Learned estimates of DFT results for possibly hypothetical materials (not calculations).

[ML-DFT (r2SCAN)] tetragonal Y8V7O28(NO4) in I-42m, (110) surface plane: specific surface energy = 0.86 J/m^2